## BiSb<sub>3</sub>S<sub>6</sub> (R3m), at a temperature of 300 K
ML-r²SCAN+rVV10 results
90% thermal conductivity accumulation frequency: 126 cm⁻¹

## NaAc2TaO6 (P21/c), at 300 K
ML-r2SCAN results
90% thermal conductivity accumulation frequency: 156 cm⁻¹

## Cs<sub>2</sub>Sr<sub>3</sub>Ag<sub>3</sub>N<sub>3</sub>O<sub>9</sub>F<sub>8</sub> (Pmmm), at a temperature of 300 K
ML-r2SCAN results
90% thermal conductivity accumulation frequency: 166 cm⁻¹

## Cu<sub>2</sub>Ga<sub>2</sub>Te<sub>3</sub>Se (C2), at a temperature of 300 K
ML-r²SCAN+rVV10 results
90% thermal conductivity accumulation frequency: 76 cm⁻¹

## Cs<sub>3</sub>K<sub>9</sub>Mg<sub>2</sub>Cu<sub>6</sub>F<sub>28</sub> (P-3m1), at a temperature of 300 K
ML-r²SCAN+U results
90% thermal conductivity accumulation frequency: 172 cm⁻¹

## Ca<sub>6</sub>Al<sub>3</sub>B<sub>3</sub>P<sub>10</sub> (P1), at a temperature of 300 K
ML-r2SCAN results
90% thermal conductivity accumulation frequency: 173 cm⁻¹

## Mg<sub>3</sub>Al<sub>3</sub>N<sub>5</sub> (P-1), at a temperature of 300 K
ML-r2SCAN results
90% thermal conductivity accumulation frequency: 300 cm⁻¹

## rhombohedral Br2H2Th (R-3), at 300 K
ML-r²SCAN+rVV10 results
90% thermal conductivity accumulation frequency: 92 cm⁻¹

## Co<sub>4</sub>AsP<sub>3</sub>O<sub>16</sub> (Pnma), at a temperature of 300 K
ML-r2SCAN results
90% thermal conductivity accumulation frequency: 151 cm⁻¹

## MnAu2F8 (P21/c), at 300 K
ML-r2SCAN results
90% thermal conductivity accumulation frequency: 119 cm⁻¹

## C<sub>10</sub>H<sub>6</sub>O<sub>6</sub> (C2/c), at a temperature of 300 K
ML-r2SCAN results
90% thermal conductivity accumulation frequency: 187 cm⁻¹

## CuZn<sub>2</sub>GaSe<sub>4</sub> (I-42m), at a temperature of 300 K
ML-r2SCAN results
90% thermal conductivity accumulation frequency: 81 cm⁻¹

## Y4MnSi3O13 (P63), at 300 K
ML-r²SCAN+U results
90% thermal conductivity accumulation frequency: 257 cm⁻¹

## ReB<sub>7</sub>Sb<sub>21</sub>N<sub>9</sub> (P2), at a temperature of 300 K
ML-r2SCAN results
90% thermal conductivity accumulation frequency: 121 cm⁻¹

## BaAu<sub>2</sub>SnTeS<sub>3</sub> (P1), at a temperature of 300 K
ML-r²SCAN+rVV10 results
90% thermal conductivity accumulation frequency: 66.1 cm⁻¹

## Sr<sub>6</sub>Al<sub>6</sub>As<sub>31</sub>P<sub>3</sub> (P-1), at a temperature of 300 K
ML-r²SCAN+rVV10 results
90% thermal conductivity accumulation frequency: 100 cm⁻¹

## Lu3AlO6 (Cmc21), at 300 K
ML-r2SCAN results
90% thermal conductivity accumulation frequency: 166 cm⁻¹

## ZnSn<sub>2</sub>BiAs<sub>3</sub>O<sub>14</sub> (P2<sub>1</sub>3), at a temperature of 300 K
ML-r2SCAN results
90% thermal conductivity accumulation frequency: 163 cm⁻¹

## Ca<sub>2</sub>ZnBi<sub>2</sub> (P2<sub>1</sub>/c), at a temperature of 300 K
ML-r²SCAN+rVV10 results
90% thermal conductivity accumulation frequency: 68.7 cm⁻¹

## WSrO<sub>2</sub> (R-3m), at a temperature of 300 K
ML-r2SCAN results
90% thermal conductivity accumulation frequency: 159 cm⁻¹

## KCl (Fm-3m), at a temperature of 300 K
ML-r2SCAN results
90% thermal conductivity accumulation frequency: 114 cm⁻¹

## La<sub>2</sub>NiS<sub>4</sub> (P2<sub>1</sub>/c), at a temperature of 300 K
ML-r2SCAN results
90% thermal conductivity accumulation frequency: 115 cm⁻¹

## Er<sub>3</sub>H<sub>32</sub>C<sub>20</sub>Cl<sub>3</sub>O<sub>13</sub> (P1), at a temperature of 300 K
ML-r2SCAN results
90% thermal conductivity accumulation frequency: 103 cm⁻¹

## CaCd(CO<sub>3</sub>)<sub>2</sub> (R-3), at a temperature of 300 K
ML-r2SCAN results
90% thermal conductivity accumulation frequency: 170 cm⁻¹